Machine-learning estimates, not calculations

Calculations on P6422 TaSi2(0001) on P63/mmc SrCuAs(0001) with ML-predicted r2SCAN+rVV10 (remark: this method failed a lab check: work of separation) yield an interface separation energy of 1.08 J/m².